{"compound": "glassy titanium silicon oxynitride (Si/(Ti+Si) = 0.46, N/(N+O) = 0.23)", "method": "ML-HSE06", "remark": "a learned potential made the glass", "predicted band gap including tail states [eV]": 3.06}
{"compound": "amorphous As72Al20Mg8 oxynitride with 36% N", "method": "ML-HSE06", "remark": "a learned potential made the glass", "predicted band gap including tail states [eV]": 3.43}
{"compound": "glassy lanthanum silicon oxynitride (Si/(La+Si) = 0.18, N/(N+O) = 0.09)", "method": "ML-HSE06", "remark": "a learned potential made the glass", "predicted band gap including tail states [eV]": 4.17}
{"compound": "glassy Si0.16Te0.18Se0.66", "method": "ML-HSE06", "remark": "a learned potential made the glass", "predicted band gap excluding tail states [eV]": 2.03}
{"compound": "amorphous Y48Si41La11 oxide", "method": "ML-HSE06", "remark": "a learned potential made the glass", "predicted band gap including tail states [eV]": 5.61}
{"compound": "amorphous As61Ta34Y5 oxide", "method": "ML-r2SCAN", "remark": "a learned potential made the glass", "predicted band gap including tail states [eV]": 3.51}
{"compound": "glassy Si0.17As0.14Te0.3S0.39", "method": "ML-HSE06", "remark": "a learned potential made the glass", "predicted band gap excluding tail states [eV]": 2.08}
{"compound": "glassy Ge0.09Si0.08Se0.72S0.11", "method": "ML-r2SCAN+D3", "remark": "a learned potential made the glass", "predicted band gap excluding tail states [eV]": 1.85}
{"compound": "glassy silicon aluminum oxynitride (Al/(Si+Al) = 0.06, N/(N+O) = 0.37)", "method": "ML-HSE06", "remark": "a learned potential made the glass", "predicted band gap including tail states [eV]": 4.69}
{"compound": "glassy lanthanum silicon oxynitride (Si/(La+Si) = 0.38, N/(N+O) = 0.12)", "method": "ML-r2SCAN", "remark": "a learned potential made the glass", "predicted band gap including tail states [eV]": 3.59}
{"compound": "glassy Ga0.08Ge0.15Sb0.17Te0.55Se0.05", "method": "ML-r2SCAN+D3", "remark": "a learned potential made the glass", "predicted band gap excluding tail states [eV]": 1.04}
{"compound": "glassy silicon strontium oxynitride (Sr/(Si+Sr) = 0.47, N/(N+O) = 0.4)", "method": "ML-r2SCAN", "remark": "a learned potential made the glass", "predicted band gap including tail states [eV]": 2.80}
{"compound": "glassy Ga0.13Ge0.49Se0.31S0.07", "method": "ML-HSE06", "remark": "a learned potential made the glass", "predicted band gap excluding tail states [eV]": 1.74}
{"compound": "glassy Al0.14Ge0.05Se0.81", "method": "ML-HSE06", "remark": "a learned potential made the glass", "predicted band gap excluding tail states [eV]": 2.13}
{"compound": "glassy Si0.16As0.37Te0.11Se0.36", "method": "ML-HSE06", "remark": "a learned potential made the glass", "predicted band gap excluding tail states [eV]": 2.09}
{"compound": "glassy Ge0.15Si0.27Se0.36S0.22", "method": "ML-r2SCAN+D3", "remark": "a learned potential made the glass", "predicted band gap excluding tail states [eV]": 2.10}
{"compound": "amorphous Si80Al20 oxide", "method": "ML-r2SCAN", "remark": "a learned potential made the glass", "predicted band gap including tail states [eV]": 4.99}
{"compound": "glassy As0.09Sb0.45Te0.25Se0.21", "method": "ML-HSE06", "remark": "a learned potential made the glass", "predicted band gap excluding tail states [eV]": 1.33}
{"compound": "amorphous Si50Al44Sr6 oxide", "method": "ML-r2SCAN", "remark": "a learned potential made the glass", "predicted band gap including tail states [eV]": 4.50}
{"compound": "amorphous Sr44Al43Si13 oxide", "method": "ML-HSE06", "remark": "a learned potential made the glass", "predicted band gap including tail states [eV]": 4.88}
{"compound": "Si0.78Y0.15La0.07Ox glass", "method": "ML-r2SCAN", "remark": "a learned potential made the glass", "predicted band gap including tail states [eV]": 4.65}
{"compound": "glassy aluminum silicon lanthanum oxynitride (Si/(Al+Si+La) = 0.39, La/(Al+Si+La) = 0.22, N/(N+O) = 0.12)", "method": "ML-HSE06", "remark": "a learned potential made the glass", "predicted band gap including tail states [eV]": 4.68}
{"compound": "glassy Ti0.13Te0.87", "method": "ML-r2SCAN+D3", "remark": "a learned potential made the glass", "predicted band gap excluding tail states [eV]": 0.88}
{"compound": "amorphous La51Be26Si23 oxide", "method": "ML-HSE06", "remark": "a learned potential made the glass", "predicted band gap including tail states [eV]": 5.42}
{"compound": "amorphous Sc50Cu25Al16Y9 oxide", "method": "ML-HSE06", "remark": "a learned potential made the glass", "predicted band gap including tail states [eV]": 4.51}
{"compound": "amorphous As75Mg25 oxynitride with 29% N", "method": "ML-HSE06", "remark": "a learned potential made the glass", "predicted band gap including tail states [eV]": 3.46}
{"compound": "glassy silicon strontium oxynitride (Sr/(Si+Sr) = 0.17, N/(N+O) = 0.3)", "method": "ML-r2SCAN", "remark": "a learned potential made the glass", "predicted band gap including tail states [eV]": 3.47}
{"compound": "glassy Si0.83Mg0.17O1.83", "method": "ML-HSE06", "remark": "a learned potential made the glass", "predicted band gap including tail states [eV]": 5.73}
{"compound": "amorphous Ge85Al12Y3 oxynitride with 39% N", "method": "ML-HSE06", "remark": "a learned potential made the glass", "predicted band gap including tail states [eV]": 3.52}
{"compound": "glassy Ga0.6Se0.11S0.29", "method": "ML-HSE06", "remark": "a learned potential made the glass", "predicted band gap excluding tail states [eV]": 2.30}
{"compound": "amorphous As23Ge11Ga12Te45Se9", "method": "ML-r2SCAN+D3", "remark": "a learned potential made the glass", "predicted band gap excluding tail states [eV]": 1.12}
{"compound": "glassy Ga0.86Ti0.1Y0.04O1.55", "method": "ML-HSE06", "remark": "a learned potential made the glass", "predicted band gap including tail states [eV]": 4.25}